Surrogate-model predictions

[estimated r²SCAN+rVV10] rhombohedral MoB2-type MoB2(10−14) covered by Na(110) (remark: this method has passed no lab check, and failed one on pairs that react): work of interfacial separation per unit area = 1.59 J/m^2
[estimated r²SCAN+rVV10] P63/mmc Cr2AlC(0001) on R-3m Ba3P2O8(0001) (remark: this method failed a lab check: work of separation): interface separation energy = 0.53 J/m^2
[estimated r²SCAN+rVV10] Pnma NiGe(001)/P42/mnm CrO2(110) junction: interface separation energy = 1.68 J/m^2
[estimated r²SCAN+rVV10] P-6m2 WC(11-20)/Pnma Ni3B(010) junction: interface separation energy = 4.94 J/m^2